Predictions of a model fitted to DFT

## a-La0.8Sr0.2O1.4 deposited on GaN
ML-r2SCAN with hybrid band edges results
remark: a learned potential made the glass; this method failed a lab check
conduction band offset ΔE_c (positive if lower in GaN): 1.58 eV

## Sb3V2O10 [P212121]
ML-r²SCAN results
formation energy per atom: -1.90 eV/atom

## Fd-3m C(110) on Pnma Ca2Sn(100)
ML-r2SCAN+rVV10 results
remark: this method failed a lab check
ideal work of separation: 1.88 J m-2

## MgNi3Ge4Pd4F24 [#1]
ML-r²SCAN results
formation energy per atom: -2.14 eV/atom